compound & symmetry & system & method & remark & result \\
\hline
Ni₃Be₃₆Ti & No. 148 & - & ML-DFT-r2SCAN & without LO-TO splitting & top zone-centre optical mode 859 1/cm \\
Sn-terminated orthorhombic perovskite-structured SrSnO₃(010) with an Ir(001) overlayer & - & - & ML-r²SCAN+rVV10 & this method failed a lab check & separation work 2.33 J/m2 \\
C₄H₆NaSr₃O₆ & No. 2 & - & ML-r²SCAN+rVV10 & - & valence-band hole effective mass 9.0 m₀ \\
PmP₂O₆Br & No. 2 & - & ML-r²SCAN+rVV10 & - & valence-band hole effective mass 3.5 m₀ \\
WTaRu₂O₈(100) surface & No. 44 & - & ML-DFT-r2SCAN & - & Ead of H using r²SCAN -0.93 eV \\
Al₂Cu₄Th & No. 12 & - & ML-DFT-r2SCAN & - & K0 121 GPa \\
WC(10-10) [P-6m2] contact to GdTaO₄(001) [P2/c] & - & - & ML-r²SCAN+rVV10 with HSE06 band edges & this method failed a lab check; 4f levels left out & n-type Schottky barrier height 1.94 eV \\
Ca2ZrS4 & Cmmm & N on S's site, in the growth that favours it most & ML-r²SCAN with HSE06 band edges & further charges may be stable & formation energy with the Fermi level at midgap 1.76 eV \\
ScTi₃Zn₂Sn₆Ge₂Pd₆ & No. 2 & - & ML-DFT-r2SCAN & - & plasma frequency ωp 2.50 eV \\
Sn₂MgNa₂Se₃S₃ & No. 12 & - & ML-r²SCAN+rVV10 & - & average electron effective mass 0.57 m₀ \\
Sc3VWO9 & P-31m & Sc migration by the vacancy mechanism, charge: 3, path: the easiest & ML-HSE06 on a learned potential's paths & - & diffusion barrier 2.14 eV \\
MoNi₄/Cd₂SeTe(110) stack & - & - & ML-DFT-r2SCAN & - & interface energy E_int 1.18 J/m2 \\
Nb₈Si₁₁As₅ & No. 4 & - & ML-DFT-PBEsol & - & predicted band gap Eg 0.00 eV \\
Y-Sr-Mg-O-N glass (cation ratio Y:Sr:Mg = 50:43:7, N/(N+O) = 0.53) & - & - & ML-r²SCAN with HSE06's shift & a learned potential made the glass; this method failed a lab check & predicted optical band gap (Tauc) 2.54 eV \\
NH4AcF4 & P42/mbc & - & ML-r²SCAN+rVV10 & without LO-TO splitting & top zone-centre optical mode 3421 1/cm \\
C12H24Br2N4NiO18Sr2 & P-1 & - & ML-r²SCAN+U+rVV10 & - & valence-band hole effective mass 10.5 m₀ \\
HfP₂WO₈F₄ & No. 33 & - & ML-r²SCAN+rVV10 & without LO-TO splitting & top zone-centre optical mode 1239 1/cm \\
GaYO₃ & No. 194 & - & ML-DFT-r2SCAN & - & Tr(κL)/3 of the isotopically pure material at 300 K (BTE, r2SCAN functional) 13.4 W/m·K \\
Ta₇Cu₃O₁₉ & No. 176 & vacancy on the oxygen sublattice & ML-r²SCAN with HSE06 band edges & further charges may be stable & (0/+) level relative to the valence band maximum 1.81 eV \\
Tl₄Ca₉K₂Cl₂₄ & No. 34 & - & ML-DFT-HSE06 & - & predicted band gap Eg 5.20 eV \\
amorphous In66Ge31P3 oxide & - & - & ML-DFT-r2SCAN & a learned potential made the glass & static dielectric constant 13.3 \\
Ga₂RaO₄(100) surface & No. 14 & from the bulk band edges & ML-DFT-HSE06 & - & ionization energy 6.50 eV \\
CSb₃ & No. 164 & - & ML-r²SCAN+rVV10 & - & plasma frequency ωp 4.45 eV \\
Be₃ZnSe₄ & No. 215 & aluminum atom occupying a beryllium lattice site & ML-DD-RSH-CAM & further charges may be stable & (-/0) level relative to the valence band maximum 3.73 eV \\